# ML estimates for materials that may not exist (not simulated directly)

[ML-r2SCAN+rVV10 with HSE06 band edges] Ni (111) on top of Li2CO3 (001) (zabuyelite structure): electron barrier height = 4.10 eV